Crystal  Functional  Remark  Electron Schottky barrier [eV]
monolayer BiOI on a PdTe2 electrode  ML-r2SCAN+rVV10 with HSE06 band edges  this method failed a lab check  -0.06
monolayer PbI2 on an AuAl2(111) electrode  ML-r2SCAN+rVV10 with HSE06 band edges  this method failed a lab check  -0.15
monolayer antimonene on a Nb2CS2 electrode  ML-r2SCAN+rVV10 with HSE06 band edges  this method failed a lab check  1.59
monolayer Bi2Se3 on PdBi2  ML-r2SCAN+rVV10 with HSE06 band edges  this method failed a lab check  -0.83
monolayer α-In2Se3 (octahedral In down) on a Sn(101) electrode  ML-r2SCAN+rVV10 with HSE06 band edges  this method failed a lab check  -0.46
monolayer ZrS3 on a Tl(10-10) electrode  ML-r2SCAN+rVV10 with HSE06 band edges  this method failed a lab check  0.05
monolayer arsenene on a 1T-TaSe2 electrode  ML-r2SCAN+rVV10 with HSE06 band edges  this method failed a lab check  1.26
monolayer MoS2 on a W(100) electrode  ML-r2SCAN+rVV10 with HSE06 band edges  this method failed a lab check  0.82
monolayer GaTe on a NiSi2(111) electrode  ML-r2SCAN+rVV10 with HSE06 band edges  this method failed a lab check  0.91
monolayer GaSe on a NiTe2 electrode  ML-r2SCAN+rVV10 with HSE06 band edges  this method failed a lab check  1.18
monolayer α-In2Se3 (octahedral In down) on Fe(100)  ML-r2SCAN+rVV10 with HSE06 band edges  this method failed a lab check  0.00
monolayer PtTe2 on a Ru(11-20) electrode  ML-r2SCAN+rVV10 with HSE06 band edges  this method failed a lab check  1.21
monolayer MoSe2 on Ta2Se  ML-r2SCAN+rVV10 with HSE06 band edges  this method failed a lab check  0.29
monolayer MoS2 on TaC(100)  ML-r2SCAN+rVV10 with HSE06 band edges  this method failed a lab check  0.20
monolayer α-In2Se3 (tetrahedral In down) on a RuO2(110) electrode  ML-r2SCAN+rVV10 with HSE06 band edges  this method failed a lab check  0.96
monolayer BiOI on an As(01-12) electrode  ML-r2SCAN+rVV10 with HSE06 band edges  this method failed a lab check  -0.21